Q: What does ML-r2SCAN+U give for TlVTeO$_{6}$ in Ima2 (at T = 300 K)?
A: The isotopically pure κ$_{ph}$ is 1.7 W m⁻¹ K⁻¹.

Task: estimate the ML-r2SCAN meta-GGA result for BaTi$_{3}$O$_{4}$F$_{6}$ in Fm$\bar{3}$m (at T = 300 K).
Answer: isotopically pure κ$_{ph}$ 2.8 W m⁻¹ K⁻¹

Q: What does ML-r2SCAN meta-GGA give for Mn$_{2}$GaO$_{2}$N in P3m1 (temperature: 300)?
A: The isotope-pure κ$_{ph}$ at T = 300 K, averaged over directions (BTE, r2SCAN) is 22 W m⁻¹ K⁻¹.

Q: What does ML-r2SCAN meta-GGA give for Al$_{2}$SF$_{4}$ in P4$_{2}$/n (at T = 300 K)?
A: The isotopically pure κ$_{ph}$ is 8 W m⁻¹ K⁻¹.

Task: estimate the ML-r2SCAN meta-GGA result for ordered Rb₀.₅K₀.₅NO₃ in No. 15 (300 K).
Answer: isotopically pure κ$_{ph}$ 0.7 W m⁻¹ K⁻¹

Task: estimate the ML-r2SCAN meta-GGA result for LiCaPO$_{4}$ in P6$_{3}$ (at T = 300 K).
Answer: isotopically pure κ$_{ph}$ 2.2 W m⁻¹ K⁻¹

Task: estimate the ML-r2SCAN+U result for Ba3Fe3NbGe2O14 in P321 (at 300 K).
Answer: isotopically pure κ$_{ph}$ 2.1 W m⁻¹ K⁻¹

Task: estimate the ML-r2SCAN meta-GGA result for Ba$_{8}$Ta$_{4}$Ga$_{3}$RhO$_{24}$ in Pm (at T = 300 K).
Answer: isotopically pure κ$_{ph}$ 4 W m⁻¹ K⁻¹

Q: What does ML-r2SCAN meta-GGA give for BiTiSbO$_{6}$ in P$\bar{3}$1c (at T = 300 K)?
A: The isotopically pure κ$_{ph}$ is 2.8 W m⁻¹ K⁻¹.

Q: What does ML-r2SCAN meta-GGA give for SrCaPrSbO$_{6}$ in C2/c (at T = 300 K)?
A: The isotopically pure κ$_{ph}$ is 2.3 W m⁻¹ K⁻¹.

Task: estimate the ML-r2SCAN meta-GGA result for Ba$_{3}$VCr$_{4}$Ag$_{2}$S$_{12}$ in C2/m.
Answer: isotope-pure κ$_{ph}$ at T = 300 K, averaged over directions (BTE, r2SCAN) 1.4 W m⁻¹ K⁻¹

Task: estimate the ML-r2SCAN meta-GGA result for CaRuO$_{4}$ in P$\bar{1}$ (at T = 300 K).
Answer: isotopically pure κ$_{ph}$ 3.2 W m⁻¹ K⁻¹

Task: estimate the ML-r2SCAN meta-GGA result for AlSnTaO$_{6}$ in P2$_{1}$ (at T = 300 K).
Answer: isotopically pure κ$_{ph}$ 11 W m⁻¹ K⁻¹

Q: What does ML-r2SCAN meta-GGA give for Hf4Zr2Ga3Sb4PdPt4 in P1 (at 300 K)?
A: The isotopically pure κ$_{ph}$ is 7 W m⁻¹ K⁻¹.

Task: estimate the ML-r2SCAN+rVV10 result for BiScSe$_{3}$ in R3m (at T = 300 K).
Answer: isotopically pure κ$_{ph}$ 3.2 W m⁻¹ K⁻¹

Task: estimate the ML-r2SCAN+rVV10 result for CuZn$_{2}$GaS$_{4}$ in Aea2 (temperature: 300).
Answer: isotope-pure κ$_{ph}$ at T = 300 K, averaged over directions (BTE, r2SCAN) 14 W m⁻¹ K⁻¹